Estimates from a network trained on simulations for real and hypothetical materials (not calculations):

glassy In0.8Y0.11Zr0.05P0.04Ox
functional: ML-r2SCAN+rVV10
remark: a learned potential made the glass
cation coordination number (mean): 5.67

glassy silicon aluminum hafnium oxynitride (Si0.4Al0.34Hf0.26O1.67N0.107)
functional: ML-r2SCAN+rVV10
remark: a learned potential made the glass
cation coordination number (mean): 4.68